Neural-network predictions for possibly hypothetical materials (not simulated directly):

Compound	Symmetry	System	Method	Remark	Result
zircon-type hafnium(IV) silicate	-	Al substitutional on Si (Al_Si), at the defect's most favorable μ limit	ML-r2SCAN with HSE06 band edges	further charges may be stable	formation energy for E_F in the middle of the band gap -0.40 eV
amorphous Si₀.₉₂La₀.₀₈O₁.₅₂₄N₀.₂₉	-	-	ML-DFT-r2SCAN	a learned potential made the glass	formation energy per atom (ΔE_f) -2.62 eV/atom
BaS₃(101) on top of GaAs(110)	-	-	ML-r2SCAN+rVV10 with HSE06 band edges	-	valence band offset (BaS₃ relative to GaAs) -0.91 eV
CuAu(101) on NaTaO3(001) (orthorhombic perovskite structure)	-	-	ML-r2SCAN+rVV10	this method failed a lab check	ideal work of separation (W_sep) 0.73 J/m2
BaLaFeNbO6	I-4	-	ML-DFT-HSE06	-	estimated bandgap energy 2.26 eV
amorphous Zr55S45 oxynitride with 43% N	-	-	ML-r2SCAN+rVV10	a learned potential made the glass	formation energy per atom (E_form) -2.11 eV/atom
amorphous Sb32Ge11Sn15Si42	-	-	ML-r2SCAN with HSE06's shift	a learned potential made the glass; this method failed a lab check	estimated Tauc gap energy E_T 0.41 eV
AsSbTe₃	Pm	-	ML-DFT-r2SCAN	-	K_0 20.6 GPa
Hf10Cu3Sn4Te10S4	P4/mmm	-	ML-DFT-PBEsol	-	formation energy from the elements -0.79 eV/atom
ordered In₀.₁₂₅Ga₀.₈₇₅N	F4̄3m	N vacancy migration, ion charge: -3, path: the easiest	ML-r2SCAN on a learned potential's paths	-	E_mig 2.56 eV
AgAl₄Cu₃Se₈	P1	-	ML-r2SCAN and r2SCAN+rVV10	-	ε(0) 8.7
KTaO₃/BaGe₀.₂₅Zr₀.₇₅O₃ heterostructure, pseudomorphic on SrHfO₃(001)	-	-	an ML model of a dielectric-dependent hybrid+SOC	this method failed a lab check	valence band offset (KTaO₃ relative to BaZr₀.₇₅Ge₀.₂₅O₃) 0.27 eV
Li₃NbO₄ (trilithium niobate)	P2/c	N substitutional on O (N_O)	ML-r2SCAN with HSE06 band edges	further charges may be stable	(0/-) charge transition level above the VBM 1.90 eV
Zr (zirconium)	P6/mmm	In at infinite dilution	ML-DFT-r2SCAN	-	E_sol relative to the pure solute element -0.85 eV
single-layer phosphorene supported on Ti(0001)	-	-	ML-r2SCAN+rVV10 with HSE06 band edges	this method failed a lab check	electron barrier height 0.84 eV
Be₃K₂N₄	P3̄m1	(0001)-oriented surface	ML-RPBE	-	RPBE adsorption energy of N 1.64 eV